Surrogate-model predictions

Compound	Functional	Remark	Result
Ga(010)–brookite-type TiO2(110) interface	ML-estimated r2SCAN+rVV10	this method failed a lab check: a work of adhesion's change between two substrates	separation work 0.66 J/m2
orthorhombic PtSi(100)/cubic AlP(110)	ML-estimated r2SCAN+rVV10	this method failed a lab check: work of separation	ideal work of separation (W_sep) 1.67 J/m2
orthorhombic CuTe(001)/tetragonal TiGa3(112)	ML-estimated r2SCAN+rVV10	-	ideal work of separation (W_sep) 0.74 J/m2
cubic PbTiO3(100)/hexagonal CuAlO2(10-10)	ML-estimated r2SCAN+rVV10	-	ideal work of separation (W_sep) 1.07 J/m2
orthorhombic Sr2Nb2O7(010)/hexagonal Si3N4(10-10)	ML-estimated r2SCAN+rVV10	-	ideal work of separation (W_sep) 1.79 J/m2
hexagonal Ti2InN(10-10)/fcc Au(110)	ML-estimated r2SCAN+rVV10	-	ideal work of separation (W_sep) 2.08 J/m2
rock-salt NdS(100)/tetragonal ZnGa2Se4(001)	ML-estimated r2SCAN+rVV10	this method failed a lab check: work of separation	ideal work of separation (W_sep) 1.47 J/m2
Ag(111)–LiYF4(101) interface	ML-estimated r2SCAN+rVV10	this method failed a lab check: a work of adhesion's change between two substrates	separation work 0.39 J/m2